Output of a DFT surrogate (not simulated directly):

ML-r2SCAN+rVV10 gives two-layer TaRuTe<sub>4</sub> (remark: this method failed a lab check) a work of adhesion of 0.365 J/m2.
ML-r2SCAN meta-GGA gives the (112) surface of Pt-Ga compound Pt<sub>3</sub>Ga (space group I4/mmm, no. 139) a work function φ of 5.18 eV.
ML-r2SCAN+rVV10 with HSE06 band edges gives monolayer ZrSe3 on Pt(111) (remark: this method failed a lab check) a Schottky barrier height for electrons of 0.33 eV.
ML-r2SCAN meta-GGA predicts that Ba<sub>2</sub>Zn(PO<sub>4</sub>)<sub>2</sub> (space group C2/m, no. 12) has an electronic part of the relative permittivity (ε<sub>el</sub>) of 2.76.
ML-r2SCAN+rVV10 with HSE06 band edges gives an aluminum vacancy defect in ordered AlSb<sub>0.25</sub>As<sub>0.75</sub> (space group P-43m, no. 215) (in the growth environment that most promotes this defect) (remark: further charges may be stable) a defect formation energy at mid-gap of 3.25 eV.
ML-r2SCAN+rVV10 gives the Zr-Cd-Bi compound Zr<sub>5</sub>CdBi<sub>2</sub> (space group C2, no. 5) an estimated electronic band gap of 0.00 eV.
ML-r2SCAN meta-GGA predicts that the (203) surface of ordered TiW<sub>2</sub>Sn<sub>0.5</sub>Si<sub>0.5</sub> (space group Cm, no. 8) has a surface energy of 2.41 J/m2.
ML-r2SCAN meta-GGA gives an isolated Co solute atom in palladium (space group Fm-3m, no. 225) a heat of solution ΔH<sub>sol</sub> from the pure element of -0.13 eV.
ML-r2SCAN+rVV10 gives the (010) surface of K<sub>2</sub>Al<sub>3</sub>InO<sub>7</sub> (potassium aluminum indium oxide) (space group Pccm, no. 49) an ionization potential of 3.73 eV.
ML-HSE06 + SOC gives the AlAs/Al<sub>0.8125</sub>In<sub>0.1875</sub>As heterojunction on a (001) In<sub>0.25</sub>Al<sub>0.75</sub>As substrate (remark: this method failed a lab check) a conduction band discontinuity ΔE<sub>c</sub> (positive if higher in In<sub>0.1875</sub>Al<sub>0.8125</sub>As) of 0.15 eV.
ML-r2SCAN meta-GGA predicts that Ti<sub>3</sub>Mo<sub>3</sub>GeSi<sub>2</sub> (space group P-62m, no. 189) has a formation energy per atom of -0.55 eV/atom.
ML-r2SCAN+rVV10 predicts that amorphous Te<sub>0.77</sub>Mg<sub>0.23</sub>O<sub>1.77</sub> (remark: a learned potential made the glass) has an energy of formation from the elements of -1.41 eV/atom.
ML-r2SCAN meta-GGA predicts that copper metaphosphate (space group Pbcn, no. 60) (temp. 300 K) has a κ<sub>lat</sub> without phonon-isotope scattering of 3.08 W/mK.
ML-HSE06 hybrid DFT gives the (100) surface of CaSn<sub>2</sub>O<sub>5</sub> (calcium tin oxide) (space group Cmcm, no. 63) (from the bulk band edges) an ionization potential of 6.98 eV.
ML-r2SCAN meta-GGA predicts that the Ba-Mg-Au compound Ba<sub>3</sub>MgAu<sub>5</sub> (space group Pmmn, no. 59) has a G-modulus of 15.7 GPa.
ML-HSE06 hybrid DFT gives Sc39C41 (space group P-4) an estimated electronic band gap of 0.00 eV.
ML-r2SCAN+rVV10 predicts that amorphous In<sub>0.64</sub>Co<sub>0.36</sub> (2.170 g/cm3) (remark: a learned potential made the glass) has an E of 68 GPa.
ML-r2SCAN meta-GGA predicts that a neutral iron vacancy defect in Fe<sub>4</sub>RuSi<sub>3</sub> (iron ruthenium silicide) (space group P4/mmm, no. 123) (Fe-rich) has a defect formation enthalpy ΔH<sub>f</sub> of 0.43 eV.
an ML model of a dielectric-dependent hybrid + SOC gives the SrTiO<sub>3</sub>/La<sub>0.5</sub>Y<sub>0.5</sub>Sc<sub>0.5</sub>In<sub>0.5</sub>O<sub>3</sub> heterojunction on a (001) LaGaO<sub>3</sub> substrate (remark: this method failed a lab check) a conduction band discontinuity ΔE<sub>c</sub> (positive if higher in La<sub>0.5</sub>Y<sub>0.5</sub>Sc<sub>0.5</sub>In<sub>0.5</sub>O<sub>3</sub>) of 2.85 eV.
ML-r2SCAN+rVV10 gives tetragonal Nb<sub>5</sub>Si<sub>3</sub>(110) on trigonal MgCl<sub>2</sub>(0001) (remark: this method failed a lab check) an interfacial work of separation of 0.35 J/m2.
ML-r2SCAN meta-GGA predicts that LaY<sub>3</sub>B<sub>24</sub> (lanthanum yttrium boride) (space group I4<sub>1</sub>md, no. 109) has an electrical resistivity at 300 K of 12.0 μΩ·cm.
ML-DFT (PBEsol) predicts that the (11-20) surface of Zn<sub>3</sub>Ge<sub>2</sub> (zinc germanide) (space group R-3c, no. 167) has a surface energy of 0.67 J/m2.
ML-r2SCAN with HSE06 band edges predicts that carbon at the oxygen position in zinc oxide (space group P6<sub>3</sub>mc, no. 186) (remark: further charges may be stable) has a transition level ε(+/0) measured from the VBM of 1.35 eV.
ML-r2SCAN meta-GGA predicts that the Ni-Zn-Ga compound NiZn<sub>8</sub>Ga<sub>2</sub> (space group C2/m, no. 12) has an estimated electronic band gap of 0.00 eV.
ML-r2SCAN+rVV10 with HSE06 band edges gives β-NaFeO2-type LiGaO<sub>2</sub>(010) covered by Nb(110) a Schottky barrier height for electrons of 0.90 eV.
ML-r2SCAN meta-GGA predicts that BaCa<sub>2</sub>(AsO<sub>4</sub>)<sub>2</sub> (space group R-3, no. 148) has an electronic part of the relative permittivity (ε<sub>el</sub>) of 3.21.
ML-RPBE gives the (0001) surface of MnFeO<sub>3</sub> (manganese iron oxide) (space group R-3m, no. 166) a RPBE ΔE<sub>ads</sub>(*H) of -0.42 eV.
ML-r2SCAN with HSE06 band edges predicts that O vacancy in C7H13O8N (space group P1) (remark: further charges may be stable) has a transition level ε(+/0) measured from the VBM of 1.56 eV.
an ML model of the study of a defect (r2SCAN+rVV10, against HSE06's band edges) gives Fe on Ga's site in CuGaTeSe (space group I212121) (remark: further charges may be stable) a defect formation enthalpy at mid-gap E<sub>F</sub> under the growth conditions most favourable to the defect of 0.22 eV.
ML-r2SCAN meta-GGA predicts that TiNi15Zn4 (space group P4/mmm) has an estimated electronic band gap of 0.00 eV.
ML-r2SCAN+U gives MoO(OH) (space group I4/m, no. 87) a bulk modulus K of 85 GPa.
ML-BEEF-vdW, on RPBE's structures predicts that the (112) surface of ScTiCN (space group P4/nmm, no. 129) has an energy of adsorption E<sub>ad</sub> of hydrogen at the BEEF-vdW level of -0.82 eV.